Learned estimates of DFT results:

Q: What does an ML model of a dielectric-dependent hybrid+SOC give for β-Al0.25Ga1.75O3/β-Al0.5In0.5GaO3 on β-Al0.5Ga1.5O3(010) (remark: this method failed a lab check)?
A: The hole barrier from the first layer into the second is -0.23 eV.

Q: What does ML-r2SCAN meta-GGA give for the HfO2–crystalline HfAlC2 interface (remark: a learned potential made the glass)?
A: The unrelaxed work of separation is 3.27 J/m².

Task: estimate the ML-r2SCAN meta-GGA result for Y2Au3Ga2 (C2/m).
Answer: shear modulus 38.9 GPa

Q: What does ML-r2SCAN+rVV10 give for the iridium platinum phosphide Ir3Pt2P2 (P63/mmc)?
A: The predicted band gap is 0.00 eV.

Q: What does ML-r2SCAN meta-GGA give for K5AgP2 (P63/mmc)?
A: The hole mass is 4.0 m_e.

Task: estimate the ML-r2SCAN meta-GGA result for amorphous SiO2/HfO2 with an oxide layer of 50% Ag and 50% Pb (remark: a learned potential made the glass; this method failed a lab check; the HfO2 is largely crystalline).
Answer: threshold shift -0.932 V

Q: What does ML-r2SCAN+rVV10 give for Sr3SbAs (Pmmn)?
A: The mean electron effective mass is 0.41 electron masses.

Q: What does ML-r2SCAN meta-GGA give for PtCd (P63/mmc)?
A: The formation energy is -0.34 eV per atom.

Q: What does ML-r2SCAN with HSE06 band edges give for Tl on Pb's site in LiHo3Pb2O8F2 (C2/c) (in the growth that favours it most) (remark: further charges may be stable)?
A: The formation energy with Fermi level in mid gap is 0.94 eV.

Task: estimate the ML-r2SCAN meta-GGA result for Rb2Pb(SeO4)2 (R-3m).
Answer: hole mass 4.5 m_e

Task: estimate the ML-r2SCAN meta-GGA result for the calcium magnesium germanide CaMgGe10 (Pmmm).
Answer: predicted band gap 0.00 eV

Q: What does ML-r2SCAN, quasi-harmonic to first order give for the copper actinium sulfide CuAc2S4 (Pnma)?
A: The mean linear thermal expansion at 300 K by r2SCAN is 11.4 10⁻⁶/K.

Q: What does ML-r2SCAN meta-GGA give for WIr3 on In2AsP(001)?
A: The interface energy is 1.16 J/m².

Q: What does ML-r2SCAN+rVV10 give for amorphous C44Si26N30 at 2.896 g/cm³ (remark: a learned potential made the glass)?
A: The formation energy is -0.22 eV/atom.

Task: estimate the ML-r2SCAN meta-GGA result for amorphous Co55P20B25 (remark: a learned potential made the glass).
Answer: density 7.09 g/cm³

Task: estimate the ML-r2SCAN meta-GGA result for a (001)-oriented surface of silver vanadium sulfide AgV4S8 (C2/m).
Answer: surface energy 0.27 J/m²

Task: estimate the ML-r2SCAN+rVV10 with HSE06 band edges result for interstitial Zn in MgZn2S3 (Imm2) (remark: further charges may be stable).
Answer: transition level above valence band (+1/0) 2.70 eV

Q: What does ML-r2SCAN meta-GGA give for the (001) surface of Li3MgAg6 (P21/m)?
A: The work function is 3.64 eV.

Q: What does ML-r2SCAN meta-GGA give for Y4Sb3Se (R-3m)?
A: The resistivity at 300 K is 26.0 μΩ cm.

Task: estimate the ML-r2SCAN meta-GGA result for a (331)-oriented surface of molybdenum indium phosphide MoIn31P32 (P-43m) (from the bulk band edges).
Answer: ionization potential 4.99 eV

Task: estimate the ML-r2SCAN meta-GGA result for the (120) surface of Mg2Au4GaSn (Pmn21).
Answer: surface energy 0.71 J/m²

Task: estimate the ML-HSE06 hybrid DFT result for the lutetium iron oxide LuFeO3 (Pnma).
Answer: electronic permittivity 5.03

Q: What does ML-r2SCAN meta-GGA give for BiNiPd intermetallic (Imm2)?
A: The plasma frequency is 4.61 eV.

Task: estimate the ML-DD-RSH-CAM result for N vacancy in C8H12Cl2N4 (P21/c) (remark: further charges may be stable).
Answer: transition level above valence band (0/-1) 4.32 eV

Task: estimate the ML-r2SCAN+rVV10 with HSE06 band edges result for SrMoO4 (112) with a V (110) overlayer.
Answer: electron barrier 0.73 eV

Task: estimate the ML-HSE06+SOC result for In0.4375Ga0.5625P0.4375Sb0.5625/InAs0.5Sb0.5 on InAs0.4375P0.5625(110) (remark: this method failed a lab check).
Answer: electron barrier from the first layer into the second -0.27 eV

Q: What does ML-r2SCAN meta-GGA give for a neutral vacant tantalum site in Mg2TaAl5 intermetallic (I4/mmm) (Ta-rich)?
A: The formation energy is 1.55 eV.

Q: What does ML-r2SCAN meta-GGA give for Sr2AlSiP (P21/m) (at 300 K)?
A: The isotopically pure lattice thermal conductivity is 2.97 W/(m K).

Q: What does ML-r2SCAN with HSE06 band edges give for a lanthanum-on-barium substitution in BaGe2O5 (Cmce) (remark: further charges may be stable)?
A: The transition level above valence band (+1/0) is 3.89 eV.

Task: estimate the ML-r2SCAN meta-GGA result for Hf2Ni9Ga intermetallic (P4/mmm).
Answer: shear modulus 95 GPa

Q: What does ML-r2SCAN with HSE06's shift give for amorphous 69HfO2–25SiO2–6ZrO2 (mol%) (remark: a learned potential made the glass; this method failed a lab check)?
A: The predicted Tauc gap is 5.62 eV.

Task: estimate the ML-r2SCAN on a learned potential's paths result for rhodium interstitial migration in Mg8RhGa2 intermetallic (C2/m) (path: the easiest).
Answer: migration barrier 0.79 eV